Neural-network predictions for possibly hypothetical materials (not first-principles results):

ML-r2SCAN with HSE06 band edges gives a Nb$_{5}$Si$_{3}$/AlGaAs$_{2}$(001) Schottky contact (remark: this method failed a lab check) an n-type Schottky barrier of 0.87 eV.
ML-r2SCAN, quasi-harmonic to first order predicts that IrRu$_{2}$V$_{5}$ (I4/mmm, no. 139) has a direction-averaged linear expansion coefficient α$_{L}$(300 K) computed with the r2SCAN functional of 6.8 ppm/K.
ML-r2SCAN with HSE06's shift predicts that Ge$_{0.76}$Ti$_{0.24}$O$_{1.24}$N$_{0.507}$ glass (remark: a learned potential made the glass; this method failed a lab check) has a predicted Tauc band gap of 3.48 eV.
ML-r2SCAN+rVV10 predicts that Mo$_{6}$KTe$_{8}$ (P$\bar{3}$, no. 147) has a predicted bandgap energy of 0.00 eV.
ML-r2SCAN+rVV10 gives the (1 1 0) facet of CaZr$_{2}$ (I4/mmm, no. 139) a work function Φ of 3.35 eV.
ML-r2SCAN+rVV10 and PBEsol+U gives MnPSe$_{3}$ (R$\bar{3}$, no. 148) a static dielectric constant κ of 11.3.
ML-r2SCAN+rVV10 predicts that the (112) surface of MgPtGa (Pnma) has a work function Φ of 4.22 eV.
ML-HSE06+SOC gives Al0.25Ga0.75P/GaP0.8125Sb0.1875 on InP(001) (remark: this method failed a lab check) a conduction band offset (GaP$_{0.8125}$Sb$_{0.1875}$ relative to Al$_{0.25}$Ga$_{0.75}$P) of 0.09 eV.